Estimates, from a fitted model

For each compound: ML-estimated Debye temperature Θ_D [kelvins]; ML-estimated volume per atom [Å³]
Ir4ScEr2 230 18.14
CePtIn4.75Sn0.25 210 23.7
Mg3Sb1.98Te0.02 230 26.3
Y0.95Sc0.05 240 32.8
Sn2Ga8ZrY3 300 20.1
Eu21Mn4Bi18 150 33.9
Ta0.55Hf0.45 170 20.1
IrAg2Nb 260 16.14
RbBeSb 240 29.6
PdMgAs 250 17.20
InO 270 17.51
Zr5Si3S 430 18.04
CrSb3SeI10 120 38.3
Mn7BeTe8 180 26.2
CaP12Ru4 580 15.18
Y2Mg12As7 360 21.7